{"formula": "orthorhombic W₃Co₂Si₄(210) surface", "sg": "Pnma", "xc": "ML-DFT-r2SCAN", "vacuum work function [eV]": 4.76}
{"formula": "rhombohedral AlIn₃Cu₂(011̄5) surface", "sg": "R3̄m", "xc": "ML-DFT-r2SCAN", "vacuum work function [eV]": 4.18}
{"formula": "WRuCo", "sg": "Cmcm", "case": "(110) surface", "xc": "ML-DFT-r2SCAN", "vacuum work function [eV]": 4.57}
{"formula": "hexagonal Ge(0001) surface", "sg": "P6₃/mmc", "xc": "ML-DFT-r2SCAN", "vacuum work function [eV]": 4.77}